monoclinic ordered ZnSnAs1.5P0.5 in #5, As monovacancy (V_As) / ML-DFT-HSE06 (remark: further charges may be stable) / charge-state transition level (0/+) referenced to the VBM 0.5 eV
zircon-type O4VY, Hf at the Y position (Hf_Y) / ML-r²SCAN with HSE06 band edges (remark: further charges may be stable) / charge-state transition level (0/+) referenced to the VBM 3.7 eV
CuAsO4 in C2/m, interstitial Li / ML-DFT-HSE06 (remark: further charges may be stable) / charge-state transition level (0/+) referenced to the VBM 1.7 eV
monoclinic ordered LaCeI0.75Br0.25N2 in #11, La monovacancy (V_La) / ML-r²SCAN with HSE06 band edges (remark: further charges may be stable) / charge-state transition level (0/+) referenced to the VBM 0.9 eV